# Estimates from a network trained on simulations for known or invented materials

compound & method & remark & electron barrier [eV] \\
\hline
single-layer SnS contacted by Hf(10-10) & ML-r2SCAN+rVV10 with HSE06 band edges & this method failed a lab check & 0.88 \\
single-layer ZrSe2 contacted by NbS2 & ML-r2SCAN+rVV10 with HSE06 band edges & this method failed a lab check & 1.05 \\
single-layer GaTe contacted by Ni(100) & ML-r2SCAN+rVV10 with HSE06 band edges & this method failed a lab check & 0.76 \\
single-layer SnSe contacted by RuAl(110) & ML-r2SCAN+rVV10 with HSE06 band edges & this method failed a lab check & 0.69 \\
monolayer InSe on HfN(100) & ML-r2SCAN+rVV10 with HSE06 band edges & this method failed a lab check & 0.43 \\
monolayer HfS2 on Zn(10-10) & ML-r2SCAN+rVV10 with HSE06 band edges & this method failed a lab check & 0.29 \\
monolayer InSe on W(110) & ML-r2SCAN+rVV10 with HSE06 band edges & this method failed a lab check & 1.05 \\
monolayer BiOCl on HfSiS & ML-r2SCAN+rVV10 with HSE06 band edges & this method failed a lab check & 0.08 \\
monolayer BiOBr on IrTe2 & ML-r2SCAN+rVV10 with HSE06 band edges & this method failed a lab check & 0.17 \\
monolayer MoSe2 on NiAl(110) & ML-r2SCAN+rVV10 with HSE06 band edges & this method failed a lab check & 0.68 \\
monolayer PtSe2 on Co(0001) & ML-r2SCAN+rVV10 with HSE06 band edges & this method failed a lab check & 1.05 \\
monolayer SnS2 on Zr(0001) & ML-r2SCAN+rVV10 with HSE06 band edges & this method failed a lab check & 1.10 \\
single-layer BiOBr contacted by AuIn2(111) & ML-r2SCAN+rVV10 with HSE06 band edges & this method failed a lab check & -0.41 \\
monolayer MoTe2 on Sn(101) & ML-r2SCAN+rVV10 with HSE06 band edges & this method failed a lab check & 0.57 \\
single-layer Bi2Te3 contacted by Mo(110) & ML-r2SCAN+rVV10 with HSE06 band edges & this method failed a lab check & -0.68 \\
single-layer WSi2N4 contacted by AuIn2(111) & ML-r2SCAN+rVV10 with HSE06 band edges & this method failed a lab check & 0.87 \\
single-layer ZrSe2 contacted by Cu(111) & ML-r2SCAN+rVV10 with HSE06 band edges & this method failed a lab check & 0.22 \\
single-layer MoTe2 contacted by Nb2CS2 & ML-r2SCAN+rVV10 with HSE06 band edges & this method failed a lab check & 1.39 \\
single-layer MoSSe (S side down) contacted by In(101) & ML-r2SCAN+rVV10 with HSE06 band edges & this method failed a lab check & 0.18 \\
single-layer Sb2Te3 contacted by Sb(01-12) & ML-r2SCAN+rVV10 with HSE06 band edges & this method failed a lab check & -0.15 \\
single-layer arsenene contacted by Bi(0001) & ML-r2SCAN+rVV10 with HSE06 band edges & this method failed a lab check & 0.52 \\
single-layer ZrS2 contacted by Y(0001) & ML-r2SCAN+rVV10 with HSE06 band edges & this method failed a lab check & 0.44 \\
single-layer BiOI contacted by Rh(111) & ML-r2SCAN+rVV10 with HSE06 band edges & this method failed a lab check & -0.41 \\
single-layer BiOBr contacted by PdTe2 & ML-r2SCAN+rVV10 with HSE06 band edges & this method failed a lab check & -0.07 \\
single-layer GaTe contacted by Rh(111) & ML-r2SCAN+rVV10 with HSE06 band edges & this method failed a lab check & 0.87 \\
monolayer SnO on NbN(100) & ML-r2SCAN+rVV10 with HSE06 band edges & this method failed a lab check & 1.36 \\
single-layer TiS3 contacted by TiN(100) & ML-r2SCAN+rVV10 with HSE06 band edges & this method failed a lab check & 0.08 \\
monolayer PdSe2 on Td-WTe2 & ML-r2SCAN+rVV10 with HSE06 band edges & this method failed a lab check & 1.09 \\
single-layer α-In2Se3 (tetrahedral In down) contacted by CoSi2(110) & ML-r2SCAN+rVV10 with HSE06 band edges & this method failed a lab check & 0.42 \\
monolayer PtSe2 on ZrTe2 & ML-r2SCAN+rVV10 with HSE06 band edges & this method failed a lab check & 0.90 \\
monolayer BiOCl on PtTe & ML-r2SCAN+rVV10 with HSE06 band edges & this method failed a lab check & 0.15 \\
single-layer BiOBr contacted by Ru(11-20) & ML-r2SCAN+rVV10 with HSE06 band edges & this method failed a lab check & -0.52 \\